{"formula": "monoclinic Mg5ZnO6", "sg": "C2/m, monoclinic", "case": "(51-1) surface, from the bulk band edges", "xc": "ML-HSE06", "ionization potential [eV]": 5.93}
{"formula": "hexagonal Li3N", "sg": "P6_3/mmc, hexagonal", "case": "(10-10) surface, from the bulk band edges", "xc": "ML-r2SCAN", "ionization potential [eV]": 2.66}
{"formula": "Cs3K3Ba3Bi4", "sg": "Pnma", "case": "(210) surface, from the bulk band edges", "xc": "ML-r2SCAN+rVV10", "ionization potential [eV]": 2.60}
{"formula": "monoclinic Ba2NdRuO6", "sg": "C2/m, monoclinic", "case": "(001) surface, from the bulk band edges", "xc": "ML-r2SCAN", "remark": "4f levels left out", "ionization potential [eV]": 2.49}
{"formula": "Ga2TeSe", "sg": "I-42d", "case": "(102) surface, from the bulk band edges", "xc": "ML-r2SCAN+rVV10", "ionization potential [eV]": 5.13}
{"formula": "(N2)(N2O4)", "sg": "P42/mnm", "case": "(110) surface, from the bulk band edges", "xc": "ML-r2SCAN", "ionization potential [eV]": 7.89}
{"formula": "monoclinic RbP3", "sg": "P2_1/c, monoclinic", "case": "(001) surface, from the bulk band edges", "xc": "ML-HSE06", "ionization potential [eV]": 4.32}
{"formula": "triclinic Fe2TiO5", "sg": "P-1, triclinic", "case": "(010) surface, from the bulk band edges", "xc": "ML-HSE06", "ionization potential [eV]": 7.33}
{"formula": "monoclinic Rb2CdSnS4", "sg": "C2/c, monoclinic", "case": "(20-1) surface, from the bulk band edges", "xc": "ML-HSE06", "ionization potential [eV]": 5.19}
{"formula": "trigonal AlIn4Ga7P12", "sg": "P3, trigonal", "case": "(0001) surface, from the bulk band edges", "xc": "ML-HSE06", "ionization potential [eV]": 5.41}
{"formula": "AsInTe", "sg": "Pnma", "case": "(011) surface, from the bulk band edges", "xc": "ML-r2SCAN+rVV10", "ionization potential [eV]": 4.99}
{"formula": "orthorhombic BeSiP2", "sg": "Pna2_1, orthorhombic", "case": "(110) surface, from the bulk band edges", "xc": "ML-HSE06", "ionization potential [eV]": 5.89}
{"formula": "monoclinic C2H10ClN2O2P", "sg": "P2_1, monoclinic", "case": "(101) surface, from the bulk band edges", "xc": "ML-r2SCAN", "ionization potential [eV]": 6.87}
{"formula": "monoclinic KYO2", "sg": "C2/c, monoclinic", "case": "(100) surface, from the bulk band edges", "xc": "ML-r2SCAN", "ionization potential [eV]": 3.53}
{"formula": "monoclinic Tl2PbHfS4", "sg": "C2/c, monoclinic", "case": "(010) surface, from the bulk band edges", "xc": "ML-r2SCAN+rVV10", "ionization potential [eV]": 4.63}
{"formula": "hexagonal Gd(CO3)F", "sg": "P-62m, hexagonal", "case": "(10-10) surface, from the bulk band edges", "xc": "ML-r2SCAN", "ionization potential [eV]": 6.93}
{"formula": "monoclinic ordered ZnSnAs0.5Sb1.5", "sg": "C2, monoclinic", "case": "(20-1) surface, from the bulk band edges", "xc": "ML-r2SCAN", "ionization potential [eV]": 4.53}
{"formula": "monoclinic Sr2Zn2Sb3", "sg": "C2/m, monoclinic", "case": "(001) surface, from the bulk band edges", "xc": "ML-HSE06", "ionization potential [eV]": 3.61}
{"formula": "trigonal ordered In0.875Al0.125As", "sg": "P3m1, trigonal", "case": "(11-21) surface, from the bulk band edges", "xc": "ML-r2SCAN+rVV10", "ionization potential [eV]": 5.00}
{"formula": "monoclinic Fe2TiO4", "sg": "P2_1, monoclinic", "case": "(001) surface, from the bulk band edges", "xc": "ML-r2SCAN+U+rVV10", "ionization potential [eV]": 4.91}
{"formula": "rhombohedral Cs2AgCrF6", "sg": "R-3m, rhombohedral", "case": "(01-12) surface, from the bulk band edges", "xc": "ML-r2SCAN+U", "ionization potential [eV]": 4.99}
{"formula": "Ba3NaCrO4", "sg": "P21/c", "case": "(010) surface, from the bulk band edges", "xc": "ML-HSE06", "ionization potential [eV]": 2.31}
{"formula": "monoclinic Si11As7", "sg": "P2/m, monoclinic", "case": "(001) surface, from the bulk band edges", "xc": "ML-r2SCAN", "ionization potential [eV]": 5.17}
{"formula": "orthorhombic Er(TeO3)Cl", "sg": "Pnma, orthorhombic", "case": "(010) surface, from the bulk band edges", "xc": "ML-r2SCAN", "remark": "4f levels left out", "ionization potential [eV]": 7.65}